Surrogate-model predictions

Pmmn Cu3Ge(001) on P63/mcm Ti5Si3(10-10)
functional: ML-r2SCAN+rVV10
work of separation (WoS): 3.6 J/m²

Fm-3m LaTe(100) on Pnma Sr3SiO(010)
functional: ML-r2SCAN+rVV10
remark: this method failed a lab check: work of separation
work of separation (WoS): 0.8 J/m²

P6₃/mmc Ru (101̄1)/F4̄3m ThNiSn (110) interface
functional: ML-r2SCAN+rVV10
remark: this method failed a lab check: work of separation
work of separation (WoS): 3.6 J/m²

Fm3̄m Yb (100)/Pnma CaH₂ (011) interface
functional: ML-r2SCAN+rVV10
remark: this method failed a lab check: work of separation
work of separation (WoS): 1.1 J/m²

Fm3̄m KCl (100)/F4̄3m InSb (100) interface
functional: ML-r2SCAN+rVV10
work of separation (WoS): 0.3 J/m²

LiF (001) with an Au (001) overlayer
functional: ML-r2SCAN+rVV10
remark: this method failed a lab check: a work of adhesion's change between two substrates
interfacial cleavage energy: 0.5 J/m²

I4/mcm Hf₂Ge (101)/I4/mcm Zr₂Si (101) interface
functional: ML-r2SCAN+rVV10
work of separation (WoS): 3.8 J/m²

Pm3̄m TmAu (111)/R3̄c Al₂O₃ (0001) interface
functional: ML-r2SCAN+rVV10
remark: this method failed a lab check: work of separation
work of separation (WoS): 3 J/m²

P63/mcm Zr5Al3C(10-10) on Pa-3 RuS2(100)
functional: ML-r2SCAN+rVV10
remark: this method failed a lab check: work of separation
work of separation (WoS): 3 J/m²

P2₁/m ZrTe₃ (001)/Fd3̄m HfMo₂ (100) interface
functional: ML-r2SCAN+rVV10
work of separation (WoS): 2.7 J/m²

P63/mmc TaS2(0001) on Fd-3m YNi2(111)
functional: ML-r2SCAN+rVV10
work of separation (WoS): 2.8 J/m²

I4₁/amd LuPO₄ (110)/I4/mmm Rb₂HgO₂ (001) interface
functional: ML-r2SCAN+rVV10
work of separation (WoS): 0.3 J/m²

P4/mbm Hf₃Ge₂ (100)/I4̄2m Zr₃GeO₈ (001) interface
functional: ML-r2SCAN+rVV10
remark: this method failed a lab check: work of separation
work of separation (WoS): 2.9 J/m²

P6₃/mmc Cr₂AlC (0001)/Pm3̄n Mo₃Si (100) interface
functional: ML-r2SCAN+rVV10
work of separation (WoS): 5.1 J/m²

Fm-3m Ac(111) on Fm-3m Ca(111)
functional: ML-r2SCAN+rVV10
work of separation (WoS): 1.3 J/m²

Fm-3m Au(110) on F-43m InAs(110)
functional: ML-r2SCAN+rVV10
remark: this method failed a lab check: work of separation
work of separation (WoS): 1.4 J/m²